Surrogate-model predictions

Hf0.5Zr0.5O2 in hafnia's polar orthorhombic form, with Hf and Zr in alternate (001) planes, N_O-Y_Zr complex by ML-HSE06 → binding energy of the +2 complex 0.59 eV
monoclinic ZrO2 [P21/c], single Nb atom replacing Zr in the first coordination shell of the Sn_Zr substitutional defect by ML-estimated HSE06 → complex binding energy, Nb_Zr(-1) + Sn_Zr(-2) → Nb_Zr–Sn_Zr(-3) -0.23 eV